Predictions of a model fitted to DFT for real and hypothetical materials (not first-principles results).

| Formula | Space group | Functional | Remark | Predicted min. direct gap [eV] |
|---|---|---|---|---|
| rubidium barium aluminum oxide (RbBaAlO$_3$) | P-1 | ML-r2SCAN meta-GGA | - | 4.18 |
| holmium cadmium oxide (Ho$_2$CdO$_4$) | C2/m | ML-HSE06 hybrid DFT | 4f levels left out | 4.02 |
| Cu2ZnSiO5 | P1 | ML-r²SCAN+U | - | 1.87 |
| Al$_5$P$_3$Se$_3$ | Pmm2 | ML-r²SCAN+rVV10 | - | 1.49 |
| GeSiSe4 | P2221 | ML-r²SCAN+rVV10 | - | 1.89 |
| CaZnTe2 | P21/c | ML-r²SCAN+rVV10 | - | 1.88 |
| magnesium molybdenum oxide (MgMo$_2$O$_6$) | Pmn2$_1$ | ML-HSE06 hybrid DFT | - | 1.17 |
| In3AuF6 | Fm-3m | ML-HSE06 hybrid DFT | - | 2.36 |
| Al$_2$H$_3$O$_9$P$_3$ | P6$_3$/m | ML-r2SCAN meta-GGA | - | 7.02 |
| AsCsNa$_2$O$_4$ | Pm | ML-r²SCAN+rVV10 | - | 4.21 |
| Ge$_3$O$_8$Pt | Cmmm | ML-HSE06 hybrid DFT | - | 2.96 |
| INa$_6$O$_5$V | F-43m | ML-HSE06 hybrid DFT | - | 4.07 |
| C$_3$H$_4$ICdN$_3$S | P2$_1$/c | ML-HSE06 hybrid DFT | - | 4.69 |
| C$_3$H$_5$F$_4$KO$_6$ | P2$_1$/c | ML-HSE06 hybrid DFT | - | 7.49 |
| C14F40Hf6O16 | P-1 | ML-r²SCAN+rVV10 | - | 5.49 |
| nickel tin oxide (NiSn$_3$O$_7$) | P-1 | ML-HSE06 hybrid DFT | - | 2.62 |